ML-r2SCAN+rVV10 predicts that V$_{N}^{×}$ in C$_{4}$H$_{6}$Ag$_{2}$Mo$_{4}$N$_{6}$O$_{13}$ (P$\bar{1}$) (N-rich) has a formation energy E$_{f}$ of 1.80 eV.
ML-r2SCAN gives a neutral N vacancy in Hf2CdN (P63/mmc) (N-rich) a formation energy E$_{f}$ of 4.67 eV.
ML-r2SCAN predicts that V$_{N}^{×}$ in ThNiBN (P4/nmm) (N-rich) has a formation energy E$_{f}$ of 3.42 eV.
ML-r2SCAN gives V$_{Bi}^{×}$ in gadolinium bismuth oxide (Gd$_{3}$BiO$_{3}$) (C2/m) (Bi-rich) a formation energy E$_{f}$ of 2.94 eV.